Estimated by a model fitted to DFT

At the ML-r²SCAN+rVV10 level, orthorhombic TiGe$_{2}$(111) on top of orthorhombic CuSe$_{2}$(001) shows a work of separation of 1.2 J m⁻².
At the ML-r²SCAN+rVV10 level, body-centered cubic Ta(111) on top of orthorhombic HfTe$_{5}$(010) shows a work of separation of 2.1 J m⁻².
At the ML-r²SCAN+rVV10 level, hexagonal Ti$_{3}$Se$_{4}$(10$\bar{1}$0) on top of orthorhombic PtO$_{2}$(010) (remark: this method failed a lab check: work of separation) shows a work of separation of 2.6 J m⁻².
According to ML-r²SCAN+rVV10, Ir(111) deposited on GeO$_{2}$(100) (rutile type) (remark: this method failed a lab check: a work of adhesion's change between two substrates) has a work of separation of 1 J m⁻².
According to ML-r²SCAN+rVV10, body-centered cubic Ta(110) on top of orthorhombic Sr$_{2}$Sn(001) (remark: this method failed a lab check: work of separation) has a work of separation of 1.8 J m⁻².
According to ML-r²SCAN+rVV10, cubic ZrRh$_{3}$(100) on top of tetragonal Ta$_{2}$B(001) has a work of separation of 6.2 J m⁻².
At the ML-r²SCAN+rVV10 level, Fm-3m Rh(110) on Pnma CuSbS2(001) (remark: this method failed a lab check: work of separation) shows a work of separation of 2.6 J m⁻².
According to ML-r²SCAN+rVV10, tetragonal MnPd(110) on top of hcp Er(0001) has a work of separation of 3.2 J m⁻².
According to ML-r²SCAN+rVV10, rhombohedral PdCoO$_{2}$(0001) on top of cubic PbS(111) (remark: this method failed a lab check: work of separation) has a work of separation of 1.4 J m⁻².
According to ML-r²SCAN+rVV10, face-centered cubic Al(111) on top of trigonal Sc$_{2}$C(0001) has a work of separation of 2.6 J m⁻².
At the ML-r²SCAN+rVV10 level, B2 SmRh(110) on top of tetragonal Zr$_{3}$GeO$_{8}$(001) (remark: this method failed a lab check: work of separation) shows a work of separation of 2.3 J m⁻².
According to ML-r²SCAN+rVV10, cubic CoAl(100) on top of rhombohedral CdCl$_{2}$(0001) (remark: this method failed a lab check: work of separation) has a work of separation of 1.3 J m⁻².
At the ML-r²SCAN+rVV10 level, Pnma YCuS2(100) on P31c Ge3N4(10-10) shows a work of separation of 1.6 J m⁻².
At the ML-r²SCAN+rVV10 level, tetragonal TiSb$_{2}$(112) on top of trigonal Mg$_{3}$Sb$_{2}$(01$\bar{1}$1) (remark: this method failed a lab check: work of separation) shows a work of separation of 0.8 J m⁻².
At the ML-r²SCAN+rVV10 level, orthorhombic BaI$_{2}$(100) on top of tetragonal CaHCl(001) shows a work of separation of 0.2 J m⁻².
At the ML-r²SCAN+rVV10 level, cubic LaRu$_{2}$(100) on top of hexagonal Mg(0001) shows a work of separation of 2.4 J m⁻².